Surrogate-model predictions for materials that may not exist.

ML-r2SCAN meta-GGA run on Ni5Ga5Sn2 (C2/m) finished: Drude plasma energy ħΩ_p = 4.85 eV